# Estimates from a network trained on simulations

ML-r2SCAN with HSE06 band edges predicts that YPb3 on InP(001) (remark: this method failed a lab check) has an electron barrier of 0.05 eV.
ML-r2SCAN meta-GGA gives a (010)-oriented surface of monoclinic MgIn2SiN4 (P2_1/c) an ionization potential of 4.78 eV.
ML-r2SCAN+rVV10 gives glassy Sn0.63Ga0.25W0.12O2 (remark: a learned potential made the glass) a Young's modulus of 115 GPa.
ML-HSE06 hybrid DFT predicts that tetragonal SiAl2GeN4 (I-42m) has an electronic permittivity of 5.05.
ML-r2SCAN+rVV10 predicts that a (001)-oriented surface of monoclinic SbAsO4 (P2_1/c) has an ionization potential of 7.06 eV.
ML-r2SCAN+rVV10 with HSE06 band edges predicts that the cubic TaN(100)/tetragonal MgGeP2(101) interface, fit 2 (remark: this method failed a lab check) has an electron barrier of 0.99 eV.
ML-HSE06 hybrid DFT predicts that interstitial P in Cs2K4CdP2Te (R-3m) (remark: further charges may be stable) has a transition level above valence band (0/-1) of 1.19 eV.
ML-r2SCAN with HSE06 band edges predicts that a Cu_i center in orthorhombic Zn2AlO2N (Cmc2_1) (in the growth limit that most favours this defect) (remark: further charges may be stable) has a formation energy with Fermi level in mid gap of 2.99 eV.